Rough figures, taken from calculations and perturbed at random

approximate HSE06 predicts that the nearest-neighbour pair of the Ge_Si substitutional defect and an extra F atom between lattice sites in α-quartz SiO2 (remark: Ge_Si–F_i(+1) can rearrange into a lower defect; Ge_Si–F_i can rearrange into a lower defect; F_i(+1) can rearrange into a lower defect; F_i can rearrange into a lower defect) has an equilibrium binding energy at the valence band's top of 0.41 eV.

approximate HSE06 predicts that a vacancy left by a missing S atom and F on the S sublattice on neighbouring sites in 2H-MoS2 (remark: F_S–v_S(+1) has its parts in two layers) has an energy of the +1/0 transition above the valence band top of 0.39 eV.

approximate HSE06 gives F on N's site next to S on N's site in hexagonal GaN a transition level below conduction band (+3/+1) of 1.38 eV.

approximate r2SCAN predicts that the +3 state of the interstitial Mn atom in Al2O3 in R-3c (corundum, unpaired electrons: 2) (remark: If the spin changes on the way, to 4 unpaired electrons, the barrier in r2SCAN could be as low as 2.45 eV; In HSE06 the form with 4 unpaired electrons is 0.11 eV lower, and its own barrier is 2.27 eV) has an energy barrier for diffusion (excluding formation) (in all three dimensions) of 4.09 eV.

approximate r2SCAN predicts that mobile interstitial Ag with charge +1 in ZnTe in F-43m (zinc-blende) has a diffusion barrier (in all three dimensions) of 0.22 eV.

approximate HSE06 gives the +1 state of vacancy-assisted F on O sites (with V_O) in hexagonal La2O3 (remark: At the highest saddle the closed shell isn't the lowest electronic state; In r2SCAN a state with 2 unpaired electrons is lower at the lowest form or the saddle, and no path was calculated in it) a migration energy (within the (0 0 1) plane) of 2.31 eV.

approximate HSE06 gives Y substituting for Ca adjacent to substitutional Y on the Ca site in fluorite CaF2 a Fermi-level-dependent binding energy at mid-gap of -0.25 eV.

approximate HSE06 predicts that La replacing a Hf atom paired with a Si atom occupying a Hf site in ferroelectric orthorhombic HfO2 (remark: some electrons of La_Hf–Si_Hf(-3) may be the host's own) has a transition level below conduction band (-1/-3) of 1.33 eV.

approximate HSE06 gives B on Si's site next to C on N's site in β-Si3N4 a E_B (neutral) of 1.38 eV.

approximate HSE06 predicts that the +3 state of interstitial B in InGaZnO4 (ordered crystalline) has a long-range migration barrier (along [0 1 0]) of 1.15 eV.

approximate HSE06 predicts that a complex of Ta on the Hf site and the Hf vacancy in HfZrO4 in Pc (an ordered alloy) (remark: the host may rearrange around Ta_Hf–v_Hf(0); the host may rearrange around v_Hf(-1); v_Hf can rearrange into a lower defect) has a complex binding energy, Ta_Hf(+1) + v_Hf(-1) → Ta_Hf–v_Hf(0) of 0.67 eV.

approximate HSE06 gives the Be_Ga-V_Ga complex in beta-Ga2O3 in C2/m (remark: Be_Ga–v_Ga(0) can rearrange into a lower defect; Be_Ga–v_Ga can rearrange into a lower defect; v_Ga can rearrange into a lower defect) a binding energy, neutral complex from neutral partners of 0.46 eV.

approximate HSE06 gives the Si-on-Ge substitution paired with N substituting for Ge at nearest-neighbour distance in diamond-cubic Ge in Fd-3m a fixed-charge binding energy (q = -1) of 0.72 eV.

approximate HSE06 gives Hf substituting for Ge with the Hf_Ge substitutional defect as its nearest neighbour in α-quartz GeO2 a binding energy (positive if they attract) (Hf_Ge(0) + Hf_Ge(0) → Hf_Ge–Hf_Ge(0)) of -0.46 eV.

approximate HSE06 predicts that a vacancy of Si next to interstitial O in zinc-blende SiGe in F-43m (an ordered alloy) (remark: v_Si–O_i(-2) can rearrange into a lower defect) has a binding energy for E_F pinned at the conduction band's bottom of 0.88 eV.

approximate HSE06 predicts that N replacing an O atom paired with Sr at a Zr site in monoclinic ZrO2 has a +3/+2 thermodynamic level (from VBM) of 1.39 eV.